ML-hybrid DFT (HSE06) predicts that non-crystalline GaGeTe (atomic ratio Ga:Ge:Te = 71:16:13) (remark: a learned potential made the glass) has an estimated energy gap excluding band tails of 1.69 eV.
ML-hybrid DFT (HSE06) gives non-crystalline Si–La–Ti–O (21.6 at.% Si, 12 at.% La, 1.8 at.% Ti and 64.7 at.% O) (remark: a learned potential made the glass) an estimated Eg including tail states of 5.26 eV.
ML-hybrid DFT (HSE06) predicts that non-crystalline GeTeSe (atomic ratio Ge:Te:Se = 18:16:66) (remark: a learned potential made the glass) has an estimated energy gap excluding band tails of 2.02 eV.
ML-DFT (r2SCAN) gives amorphous Y56As44 oxide (remark: a learned potential made the glass) an estimated Eg including tail states of 3.86 eV.
ML-hybrid DFT (HSE06) gives non-crystalline TaInGeSe (atomic ratio Ta:In:Ge:Se = 19:18:5:58) (remark: a learned potential made the glass) an estimated energy gap excluding band tails of 2.13 eV.
ML-hybrid DFT (HSE06) predicts that amorphous Al52Se25Sr23 oxide (remark: a learned potential made the glass) has an estimated Eg including tail states of 4.83 eV.
ML-hybrid DFT (HSE06) gives amorphous Sc56Y27Si17 oxide (remark: a learned potential made the glass) an estimated Eg including tail states of 5.28 eV.
ML-hybrid DFT (HSE06) predicts that non-crystalline Sc–Y–Ta–O (20.8 at.% Sc, 14.3 at.% Y, 3.5 at.% Ta and 61.4 at.% O) (remark: a learned potential made the glass) has an estimated Eg including tail states of 4.97 eV.
ML-hybrid DFT (HSE06) predicts that amorphous Ge38Si21As5S20Te16 (remark: a learned potential made the glass) has an estimated energy gap excluding band tails of 1.62 eV.
ML-DFT (r2SCAN) predicts that non-crystalline Al–Si–Y–Ta–O–N (22 at.% Al, 12.2 at.% Si, 3.1 at.% Y, 2 at.% Ta, 48.6 at.% O and 12.2 at.% N) (remark: a learned potential made the glass) has an estimated Eg including tail states of 3.44 eV.
ML-hybrid DFT (HSE06) predicts that non-crystalline SbTeSeS (atomic ratio Sb:Te:Se:S = 16:21:19:44) (remark: a learned potential made the glass) has an estimated energy gap excluding band tails of 1.55 eV.
ML-DFT (r2SCAN) predicts that non-crystalline Si–Al–O (27.9 at.% Si, 6.5 at.% Al and 65.6 at.% O) (remark: a learned potential made the glass) has an estimated Eg including tail states of 5.01 eV.
ML-hybrid DFT (HSE06) gives non-crystalline GeSiAsSe (atomic ratio Ge:Si:As:Se = 7:21:30:42) (remark: a learned potential made the glass) an estimated energy gap excluding band tails of 2.20 eV.
ML-hybrid DFT (HSE06) gives non-crystalline Al–Te–Y–O–N (20.32 at.% Al, 17.98 at.% Te, 0.78 at.% Y, 47.51 at.% O and 13.4 at.% N) (remark: a learned potential made the glass) an estimated Eg including tail states of 3.13 eV.
ML-r2SCAN+D3 predicts that non-crystalline GaGeAsSe (atomic ratio Ga:Ge:As:Se = 13:12:12:63) (remark: a learned potential made the glass) has an estimated energy gap excluding band tails of 1.68 eV.
ML-r2SCAN+D3 predicts that non-crystalline SiSbSeS (atomic ratio Si:Sb:Se:S = 14:36:35:15) (remark: a learned potential made the glass) has an estimated energy gap excluding band tails of 1.53 eV.
ML-hybrid DFT (HSE06) predicts that non-crystalline GaSiTeSe (atomic ratio Ga:Si:Te:Se = 19:14:33:34) (remark: a learned potential made the glass) has an estimated energy gap excluding band tails of 1.88 eV.
ML-hybrid DFT (HSE06) gives amorphous Sr47Si43Ti10 oxide (remark: a learned potential made the glass) an estimated Eg including tail states of 4.86 eV.
ML-hybrid DFT (HSE06) gives non-crystalline Si–Mg–Ti–O (22.61 at.% Si, 14.94 at.% Mg, 0.77 at.% Ti and 61.69 at.% O) (remark: a learned potential made the glass) an estimated Eg including tail states of 4.97 eV.
ML-hybrid DFT (HSE06) predicts that non-crystalline Mg–Al–O (22.7 at.% Mg, 21.8 at.% Al and 55.5 at.% O) (remark: a learned potential made the glass) has an estimated Eg including tail states of 4.70 eV.
ML-r2SCAN+D3 gives non-crystalline SiSe (atomic ratio Si:Se = 35:65) (remark: a learned potential made the glass) an estimated energy gap excluding band tails of 2.41 eV.
ML-hybrid DFT (HSE06) gives non-crystalline Si–Ta–La–O (28.5 at.% Si, 3 at.% Ta, 1.7 at.% La and 66.9 at.% O) (remark: a learned potential made the glass) an estimated Eg including tail states of 5.72 eV.
ML-r2SCAN+D3 gives amorphous Ge17As12S22Se49 (remark: a learned potential made the glass) an estimated energy gap excluding band tails of 1.97 eV.
ML-r2SCAN+D3 gives amorphous Sb30Te70 (remark: a learned potential made the glass) an estimated energy gap excluding band tails of 0.86 eV.